Estimates, from a fitted model

# ML-estimated bandgap [eV]; ML-estimated static relative permittivity; ML-estimated Debye temperature [kelvin]
SnPd2O6: 1.54 14 475
KIn3S10P2: 2.90 11 223
BaSm2CdO5: 3.91 21 346
Ni0.96Co0.04S: 0.45 16 381
Cu2Pd(PO4)2: 2.45 6.7 360
NaErZnSe3 (Cmcm): 2.49 13 214
Gd2Ge2Se7: 1.58 14 201
Ga2AgSbSe2: 0.96 12 221
AlCuPS4: 2.76 7.9 300
CaMg2P2: 2.15 13 470
CoY(SO3)3: 3.87 7.1 383
Li4GeTe0.15S3.85: 3.27 7.9 352
MnC0.2N0.8O3: 3.52 8 348
SrZn(SO4)2: 6.91 8 402
SrTeAlAs: 1.83 13 242
Mn0.66Ca0.34SiN2: 3.39 13 671
Cs2Sn3(SbSe5)2: 1.61 22 147
Cs3Cr2Bi5O12: 1.84 17 217
Pr0.09Ca0.91MnO3: 1.45 36 622
Ag2SnSe2.5S0.5: 0.96 12 155
Li2GdMg2AsP2: 1.48 16 391
HfCu3Si2O9 (P2_1/c): 3.07 8 439
In0.6Ga0.4As0.8P0.2: 0.99 14 279
Bi0.1Cl9Cs3Sb1.9: 2.89 12 150